According to ML-r²SCAN, NiTa₄Al (R3m) has a bulk modulus of 198 GPa.
At the ML-HSE06 level, a phosphorus vacancy defect in Ca₃AlP₃ (P2₁/c) (remark: further charges may be stable) shows a transition level above valence band (0/-1) of 2.01 eV.
According to ML-r2SCAN with hybrid band edges, amorphous Al0.9Hf0.1O1.13N0.28 on GaN (remark: a learned potential made the glass; this method failed a lab check) has an electron barrier of 2.11 eV.
At the ML-r²SCAN level, NbRh₃ on top of CdSe (0001) shows an interface energy of 1.01 J/m².